ML estimates for known or invented materials (not simulated directly)

When monoclinic BiGaO3 (Cm) is calculated with ML-HSE06 hybrid DFT (remark: without LO-TO splitting), the top zone-centre optical mode is 689 cm-1.
We ran ML-r2SCAN+rVV10 with HSE06 band edges on ML phosphorene in contact with Co(0001) (remark: this method failed a lab check) and found that its n-type Schottky barrier is 0.57 eV.
We ran ML-r2SCAN+rVV10 on a-WSb (atomic ratio W:Sb = 53:47) (remark: a learned potential made the glass) and found that its density is 11.61 g/cm^3.
When monoclinic CsRb2KV2O7 (C2/m) is calculated with ML-HSE06 hybrid DFT, the ε_∞ is 2.75.
We ran ML-r2SCAN meta-GGA on tetragonal NbRhPd2 (P4mm) and found that its Drude plasma energy ħΩ_p is 4.05 eV.
When MgCaTe2 (P-4m2) is calculated with ML-DD-RSH-CAM with spin-orbit coupling, the predicted band-gap energy is 3.89 eV.
When trigonal BaSr2AsP (P3m1) is calculated with ML-r2SCAN meta-GGA, the static dielectric constant κ is 14.2.
We ran ML-r2SCAN meta-GGA on hexagonal AlCuWSe3S (P63) and found that its predicted band-gap energy is 1.11 eV.
When the β-AlInxGa1−xO3 (x = 0.25)/β-(AlxIn1−x)2O3 (x = 0.75) heterojunction, (010) orientation, at the in-plane lattice constant of β-Ga2O3 is calculated with an ML model of a dielectric-dependent hybrid + SOC (remark: this method failed a lab check), the valence-band edge of β-AlIn0.25Ga0.75O3 above that of β-Al1.5In0.5O3 is 0.15 eV.
When HfB2/BAs(110) is calculated with ML-r2SCAN meta-GGA, the interfacial energy σ is 2.30 J/m2.
When AgScV2Te4 (P2/m) is calculated with ML-r2SCAN meta-GGA, the G is 28.2 GPa.
When the (20-1) surface of Zr2TiI2 (C2/m) is calculated with ML-r2SCAN+rVV10, the vacuum work function is 3.77 eV.